Estimates, from a fitted model

Columns: ML-estimated room-temperature thermal conductivity [W/(m K)]; ML-estimated shear modulus [gigapascals]; ML-estimated volume per atom [Å³]
P21/c LaAgSe2: 0.85 25.1 25.4
C2Sn2O7: 5.1 25.3 12.81
B5Co2F21: 2.77 16.4 11.87
ordered Na0.5Cs0.5Cl: 0.91 9.7 30.5
Fe5O12Yb3: 5.2 67 11.75
SrCo1.13Ni0.87As2: 13.4 33.2 18.39
LaBeSi4N7: 6.8 121 10.68
F6PtSr: 1.12 12.5 14.33
I3KLi2: 0.84 8.6 33.1
P4/nmm SrFPbBi0.97Sb0.03S3: 0.83 24.9 23.9
Sc0.07Al0.93N: 15.9 111 10.70
SmAgP2: 15.0 48.4 19.48
Cu3Pd0.7912Rh0.1978N: 1.86 57 11.73
Cu3NbS3.79Se0.21: 3.46 25.6 20.4
Ba3HgS4: 0.97 21.9 29.4
RbFe2O3: 4.21 30.0 14.91